Estimated by a model fitted to DFT

Co<sub>2</sub>MnSn (100)/sodium selenide (111) interface | ML-r2SCAN+rVV10 (remark: this method failed a lab check: work of separation) | work of separation 0.87 J/m²
niobium diselenide (0001)/Co<sub>2</sub>Al<sub>9</sub> (101) interface | ML-r2SCAN+rVV10 | work of separation 1.58 J/m²
P6/mmm YCu5(10-10) on Fm-3m Au(111) | ML-r2SCAN+rVV10 | work of separation 3.11 J/m²
rhodium (111)/copper gallium diselenide (101) interface | ML-r2SCAN+rVV10 (remark: this method failed a lab check: work of separation) | work of separation 2.03 J/m²
I41/amd WB(001) on C2/m Ga4GeO8(001) | ML-r2SCAN+rVV10 (remark: this method failed a lab check: work of separation) | work of separation 1.52 J/m²
copper indium diselenide (101)/calcium orthostannate (010) interface | ML-r2SCAN+rVV10 | work of separation 0.8 J/m²
P-3m1 Co2AlSi2(0001) on Pbam Pb3O4(110) | ML-r2SCAN+rVV10 (remark: this method failed a lab check: work of separation) | work of separation 1.06 J/m²
ruthenium monosilicide (110)/osmium monosilicide (110) interface | ML-r2SCAN+rVV10 | work of separation 5.67 J/m²
diiridium phosphide (100)/MgSe<sub>2</sub> (100) interface | ML-r2SCAN+rVV10 (remark: this method failed a lab check: work of separation) | work of separation 2.35 J/m²
Im-3m W(110) on Pa-3 MgSe2(100) | ML-r2SCAN+rVV10 (remark: this method failed a lab check: work of separation) | work of separation 2.56 J/m²
strontium chloride (110)/silicon (110) interface | ML-r2SCAN+rVV10 | work of separation 0.43 J/m²
lead fluoride (110) with a copper (111) overlayer | ML-r2SCAN+rVV10 (remark: this method failed a lab check: a work of adhesion's change between two substrates) | work of separation 0.51 J/m²